Surrogate-model predictions

Calculations on a PbTe (111)/RbHoSe₂ (101̄4) stack with surrogate r2SCAN+rVV10 yield a work of separation per unit area of 0.43 J/m2. Calculations on a CoGa (110)/Ru (0001) stack with surrogate r2SCAN+rVV10 yield a work of separation per unit area of 4.56 J/m2. With surrogate r2SCAN+rVV10, we obtain for a TiSi₂ (010) [Fddd]/SrMg₂As₂ (101̄1) stack (remark: this method failed a lab check: work of separation) a work of separation per unit area of 1.12 J/m2. With surrogate r2SCAN+rVV10, we obtain for F-43m GaN(110) on P42/ncm AuI(001) a work of separation per unit area of 0.3 J/m2. With surrogate r2SCAN+rVV10, we obtain for a CoSi (110)/NaCl (110) stack (remark: this method failed a lab check: work of separation) a work of separation per unit area of 0.39 J/m2. With surrogate r2SCAN+rVV10, we obtain for an YMg (100)/Mo₃Ge (100) stack a work of separation per unit area of 3.01 J/m2. With surrogate r2SCAN+rVV10, we obtain for an ε-GaSe (0001)/AlGaN₂ (110) [wurtzite (10-10)] stack a work of separation per unit area of 0.37 J/m2. Calculations on Ce (111) on a Si-terminated W₅Si₃ (110) (W5Si3 structure) substrate with surrogate r2SCAN+rVV10 (remark: this method has passed no lab check, and failed one on pairs that react) yield an interface separation energy of 3.04 J/m2. Calculations on a TaSe₃ (001)/ThO₂ (110) stack with surrogate r2SCAN+rVV10 (remark: this method failed a lab check: work of separation) yield a work of separation per unit area of 0.63 J/m2. Calculations on a GaP (110)/Gd₂Sn₂O₇ (110) stack with surrogate r2SCAN+rVV10 yield a work of separation per unit area of 0.88 J/m2. Calculations on an AuI (001)/PbSe (100) stack with surrogate r2SCAN+rVV10 yield a work of separation per unit area of 0.26 J/m2. Calculations on a Rh₂P (110)/TaSe₃ (001) stack with surrogate r2SCAN+rVV10 yield a work of separation per unit area of 1.31 J/m2. Calculations on Ga (010) on a N-terminated TaN (101̄2) (tungsten carbide structure) substrate with surrogate r2SCAN+rVV10 (remark: this method has passed no lab check, and failed one on pairs that react) yield an interface separation energy of 1.77 J/m2. With surrogate r2SCAN+rVV10, we obtain for a ZnSb (100)/NdOCl (001) stack a work of separation per unit area of 0.28 J/m2. With surrogate r2SCAN+rVV10, we obtain for Pm-3m RuAl(110) on Pm-3m TiTc(100) a work of separation per unit area of 4.61 J/m2. Calculations on Na (110) on a B-terminated Ta₂B (001) (CuAl2 structure) substrate with surrogate r2SCAN+rVV10 (remark: this method has passed no lab check, and failed one on pairs that react) yield an interface separation energy of 1.49 J/m2. Calculations on I4/m Ti5Te4(110) on I-42d AgInSe2(101) with surrogate r2SCAN+rVV10 (remark: this method failed a lab check: work of separation) yield a work of separation per unit area of 0.64 J/m2. Calculations on an InP (110)/InGaN₂ (100) [wurtzite (11-20)] stack with surrogate r2SCAN+rVV10 yield a work of separation per unit area of 1.55 J/m2. Calculations on a TiAl₃ (001)/SrRuO₃ (010) stack with surrogate r2SCAN+rVV10 yield a work of separation per unit area of 5.04 J/m2. With surrogate r2SCAN+rVV10, we obtain for a Zn (101̄0)/CuAl₂ (101) stack a work of separation per unit area of 2.09 J/m2. Calculations on a NbAu₂ (101̄1)/TaTe₄ (100) stack with surrogate r2SCAN+rVV10 yield a work of separation per unit area of 1.38 J/m2. With surrogate r2SCAN+rVV10, we obtain for a Nb₄O₅ (100)/YZn (100) stack a work of separation per unit area of 3.35 J/m2. Calculations on a TaNi₃ (001)/ThTe (110) stack with surrogate r2SCAN+rVV10 yield a work of separation per unit area of 2.94 J/m2. Calculations on a ZnSiAs₂ (110)/CuAlSe₂ (110) stack with surrogate r2SCAN+rVV10 yield a work of separation per unit area of 1.39 J/m2.